Surrogate-model predictions

| crystal | space group | system | functional | remark | result |
|---|---|---|---|---|---|
| monoclinic HfO2 | - | nearest-neighbour configuration of Fe occupying one Hf site and Fe occupying one Hf site | estimated HSE06 | shallow levels aren't counted | ε(-1/-2) referenced to the valence band edge 1.39 eV |
| θ-Al2O3 | - | nearest-neighbor pair of Zn on the Al site and substitutional Hf on the Al sublattice | ML-predicted HSE06 | shallow levels aren't counted | location of ε(0/-1) above the valence band edge 6.12 eV |
| Hf0.5Zr0.5O2 in hafnia's polar orthorhombic form, with Hf and Zr in alternate (001) planes | - | substitutional Lu on the Zr sublattice next to W in place of one Hf atom | estimated HSE06 | shallow levels aren't counted | ε(-4/-5) above the valence band maximum 5.43 eV |
| 4H-SiC | P63mc | Ru on the Si sublattice adjacent to one Hf atom in place of a host C atom | ML-estimated HSE06 | shallow levels aren't counted | ε(+2/+1) referenced to the valence band edge 1.25 eV |
| monoclinic ZrO2 | P21/c | Ta occupying one Zr site and Fe substituting for Zr side by side | surrogate HSE06 | shallow levels aren't counted | ε(-1/-2) − E_V 4.97 eV |
| wurtzite AlN | - | Ge on Al's site next to Te on N's site | ML-HSE06 | shallow levels aren't counted | +2/0 level, VBM-referenced 3.77 eV |
| beta-Ga2O3 | C2/m | Mo_Ga-Si_O complex | surrogate HSE06 | shallow levels aren't counted | +5/+3 charge-state transition energy above the VBM 1.62 eV |